Estimates, from a fitted model

# ML-estimated Debye temperature [kelvin]; ML-estimated coefficient of thermal expansion [ppm/K]; ML-estimated highest phonon frequency [wavenumbers]; ML-estimated volume per atom [Å³]
SrGa0.46Al0.54Ge | 282 15.2 340 25.0
Ni0.85Nb0.02V1.98Se4 | 272 13.3 300 17.85
As2Sr | 243 14.9 230 25.9
CuGeSr | 264 16.6 220 23.5
Ce5Sb3 | 196 13.4 150 31.0
MgPb2 | 119 26.8 150 27.4
CeFeSi3 | 427 11.6 440 16.57
Y0.06Ho0.94Al6Fe6 | 501 11.7 420 14.05
Ba0.66Sr0.34Pb3 | 128 21.5 130 32.5
CaIr4P12 | 436 7.2 490 15.83
cubic InLuTe2 [#225] | 168 17.4 140 31.7
PtSb2Ta6 | 252 7.9 220 18.43
La3Pt1.512Ir0.378Sn7 | 226 13.7 190 25.5
BaFe3N | 297 11.4 490 15.51
hexagonal CsCa1.98Eu0.02 [#194] | 115 35.7 160 58.0
La2Co16.1Ti0.9 | 338 10.8 320 13.72